Values estimated by a neural network for materials that may not exist

Formula	Symmetry	Case	Functional	Remark	Result
bilayer IrOI	-	-	ML-r2SCAN+rVV10	this method failed a lab check	work of separation 0.309 J/m²
Ca2Ge7O16	P-4b2	interstitial Sn	an ML model of the study of a defect (r2SCAN, against HSE06's band edges)	further charges may be stable	defect's formation energy in mid-gap, under the growth that favours it 0.22 eV
AuCr₂Te₄	Fd3̄m	-	ML-DFT (r2SCAN)	-	phonon-limited resistivity at 300 K 73 μΩ cm
La3CuSnS7	P63	at 300 K	ML-DFT (r2SCAN)	-	isotopically pure lattice thermal conductivity 1.75 W/(m K)
LaAuSi3	I4mm	neutral Au vacancy, Au-rich	ML-DFT (r2SCAN)	-	formation energy 1.32 eV
Br₆Cs₂In₆MoPu₂	P1̄	-	ML-r2SCAN+U	-	formation energy -1.04 eV per atom
Nb₂ReRh	Fm3̄m	-	ML-DFT (r2SCAN)	-	bulk modulus 254 GPa
BiRb₂SbTe₄	R3̄m	-	ML-r2SCAN+rVV10	-	formation energy -0.66 eV per atom
O₉S₂TlV	P2₁2₁2₁	O-site F (F_O)	ML-hybrid DFT (HSE06)	further charges may be stable	transition level above valence band (+1/0) 1.41 eV
a-Al₀.₇Ta₀.₃O₁.₈/gallium arsenide	-	-	ML-r2SCAN with hybrid band edges	a learned potential made the glass; this method failed a lab check	electron barrier 1.93 eV
BIn₃S₂	P6₃/mmc	-	ML-hybrid DFT (HSE06)	-	formation energy -0.21 eV per atom
CeSn3O8	Pcca	(010) surface	ML-DFT (r2SCAN)	-	ionization energy 7.47 eV
melt-quenched amorphous indium-gallium-silicon-tellurium (24 at.% In, 8 at.% Ga, 15 at.% Si and 53 at.% Te)	-	-	ML-r2SCAN+rVV10	a learned potential made the glass	Young's modulus 27.1 GPa
Cl₃F₃GeTl₂	P2/c	-	ML-DFT (r2SCAN)	-	shear modulus 6.4 GPa
Ba₃Ca₂MgO₁₂TeW	P1̄	at T = 300 K	ML-DFT (r2SCAN)	-	isotopically pure lattice thermal conductivity 2.03 W/(m K)
O₈Sn₃Sr₂	C2/m	at T = 300 K	ML-DFT (r2SCAN)	-	isotopically pure lattice thermal conductivity 9.2 W/(m K)